Surrogate-model predictions

| Crystal | Functional | Remark | Result |
|---|---|---|---|
| Pm-3m CsBr(110) on I41/amd TiO2(101) | ML-r2SCAN+rVV10 | - | interface separation energy 0.37 J/m² |
| cubic K2SiF6(110) covered by columbite CaNb2O6(100) | ML-r2SCAN+rVV10 | - | interface separation energy 0.5 J/m² |
| cubic Nb3Sn(111) covered by hcp Os(0001) | ML-r2SCAN+rVV10 | - | interface separation energy 4.77 J/m² |
| Cmcm TiSi2(021) on P4/mmm TaRu(101) | ML-r2SCAN+rVV10 | - | interface separation energy 4.04 J/m² |
| hexagonal WSe2(0001) covered by orthorhombic SrSn(010) | ML-r2SCAN+rVV10 | this method failed a lab check: work of separation | interface separation energy 0.66 J/m² |
| hexagonal ZrNi3(0001) covered by hexagonal Tb(0001) | ML-r2SCAN+rVV10 | - | interface separation energy 3.49 J/m² |
| orthorhombic Cu3Sn(021) covered by hexagonal LaCu2(10-10) | ML-r2SCAN+rVV10 | - | interface separation energy 2.59 J/m² |
| Pm-3m FeCo(110) on Pnma SrNbO3(100) | ML-r2SCAN+rVV10 | - | interface separation energy 2.92 J/m² |
| RuAl(110) on IrO2(101) (rutile structure) | ML-r2SCAN+rVV10 | this method has passed no lab check, and failed one on pairs that react | work of interfacial separation per unit area 3.66 J/m² |
| Fm-3m Cu(110) on P212121 KAs(001) | ML-r2SCAN+rVV10 | this method failed a lab check: work of separation | interface separation energy 0.92 J/m² |
| Fd-3m HfMo2(111) on R-3m NaScO2(0001) | ML-r2SCAN+rVV10 | this method failed a lab check: work of separation | interface separation energy 1.62 J/m² |
| ferroelectric orthorhombic HfO2(110) covered by pyrochlore Lu2Sn2O7(110) | ML-r2SCAN+rVV10 | - | interface separation energy 2.18 J/m² |
| tetragonal KAlF4(001) covered by orthorhombic GeAsSe(001) | ML-r2SCAN+rVV10 | - | interface separation energy 0.13 J/m² |
| tetragonal NiF2(100) covered by antifluorite Ir2P(111) | ML-r2SCAN+rVV10 | this method failed a lab check: work of separation | interface separation energy 0.64 J/m² |
| cubic CsF(110) covered by tetragonal TaAs(101) | ML-r2SCAN+rVV10 | this method failed a lab check: work of separation | interface separation energy 0.3 J/m² |
| orthorhombic InS(010) covered by hexagonal Tc(0001) | ML-r2SCAN+rVV10 | this method failed a lab check: work of separation | interface separation energy 2.94 J/m² |